Ba6Sr3Sn4Ge2O21 (C2/m) was studied in ML-r2SCAN+U, where its predicted band gap equals 2.12 eV.

Zr9Sc3Ni16Pt8 (I-4) was studied in ML-DFT (r2SCAN), where its predicted band gap equals 0.00 eV.